# A fitted model's guesses for possibly hypothetical materials (not simulated directly)

Crystal; Symmetry; System; Theory; Remark; Result
ordered Sn0.5Ge0.25Si0.25; I-42d, no. 122; Li_i; an ML model of the study of a defect (r²SCAN, against HSE06's band edges); further charges may be stable; defect formation energy (DFE) with EF at the center of the band gap, under defect-favoring growth conditions 0.4 eV
Ag2BiAlSe4; I-4; Bi on Al's site, in the growth that favours it most; ML-r²SCAN with HSE06 band edges; further charges may be stable; formation energy for EF in the middle of the band gap 0.6 eV
potassium hexafluoroarsenate(V); R-3m, no. 166; Te_F, Δμ at the growth limit of lowest defect ΔHf; ML-r²SCAN with HSE06 band edges; further charges may be stable; formation energy for EF in the middle of the band gap 2.4 eV
CuZn2GaS4; I-4, no. 82; Cu_Zn, Δμ at the growth limit of lowest defect ΔHf; ML-r²SCAN with HSE06 band edges; further charges may be stable; formation energy for EF in the middle of the band gap -0.2 eV